Machine-learning estimates, not calculations

Crystal & System & Method & Remark & Result \\
\hline
fluorite CaF2 & C_F substitutional defect in the first coordination shell of an empty Ca lattice site & ML-HSE06 & shallow levels aren't counted & -3/-4 charge-state transition energy above the VBM 7.4 eV \\
hexagonal GaN & S on N's site next to interstitial Cu & ML-predicted HSE06 & shallow levels aren't counted & position of the +2/0 level above the VBM 2.57 eV \\